A fitted model's guesses (not first-principles results):

[ML-DFT-r2SCAN] Hg8SnCo4MgY2 (Cm, #8): plasma frequency = 2.66 eV
[ML-DFT-HSE06] ordered Mg0.5Hg0.5Si0.75Ge0.25As2 (I-4, #82), Sn-for-Mg substitution (remark: further charges may be stable): transition level above valence band (0/-1) = 1.51 eV